C26H34N2O4 [No. 2] by ML-r2SCAN+rVV10 → electron band mass 6.6 m0
Ru(C4H4N2)2(SeCN)2 [No. 12] by ML-r2SCAN+rVV10 → electron band mass 3.3 m0
C12H10Br4 [No. 2] by ML-r2SCAN+rVV10 → electron band mass 2.8 m0
SrSnF4 [P-1] by ML-r2SCAN+U → electron band mass 0.87 m0
sodium tetraiodoindate (NaInI4) [No. 19] by ML-r2SCAN+rVV10 → electron band mass 0.95 m0
TaSr3P3Se [No. 62] by ML-r2SCAN+rVV10 → electron band mass 0.85 m0
silver tetrabromoaluminate (AgAlBr4) [No. 82] by ML-r2SCAN+rVV10 → electron band mass 0.36 m0
Ga4BaO7 [No. 31] by ML-r2SCAN → electron band mass 0.37 m0